GaCu3La2 (Fmmm) was studied in ML-r²SCAN, where its formation energy equals -0.31 eV/atom. A H_i center in SnMg2GeP4 (I-4) (at the allowed chemical potentials that minimize its formation energy) was studied in ML-r2SCAN with HSE06 band edges (remark: further charges may be stable), where its formation energy with Fermi level in mid gap equals 1.47 eV. Within ML-r2SCAN+rVV10, H35C26BrN2O5 (C222) is found to have an electron effective mass of 10.1 m_e. Ag5LuTe4 (Pmmn) was studied in ML-r2SCAN+rVV10, where its electron effective mass equals 0.161 m_e. the interface of InxAl1−xAs (x = 0.3125) with AlxGa1−xSb (x = 0.5625), strained to GaSb (001) was studied in ML-HSE06 with spin–orbit coupling (remark: this method failed a lab check), where its hole barrier from the first layer into the second equals -0.50 eV. Ti7Mg16SiO32 (C2) was studied in ML-r²SCAN, where its hole mass equals 9.5 m_e. Ca5Ge3 on 4H-SiC(000-1) was studied in ML-r2SCAN with HSE06 band edges (remark: this method failed a lab check), where its electron barrier equals 2.51 eV. Within ML-r2SCAN+U, Fe4Co2Pd4Pt2O21 (P4/mmm) is found to have a formation energy of -1.02 eV/atom. In (101) [I4/mmm] on AlSb (100) [F-43m], lattice match 2 was studied in ML-r2SCAN+rVV10 with HSE06 band edges (remark: this method failed a lab check), where its electron barrier equals 1.10 eV. Within ML-r²SCAN, NbRh3 on AlN(000-1) is found to have an interface energy of 2.30 J/m². Within ML-r2SCAN+rVV10, Bi2Ge3Te6 (Cm) is found to have a hole mass of 0.234 m_e. Within ML-r2SCAN+rVV10 with HSE06 band edges, monolayer MoSSe (Se side down) on NbN(100) (remark: this method failed a lab check) is found to have an electron barrier of 0.35 eV.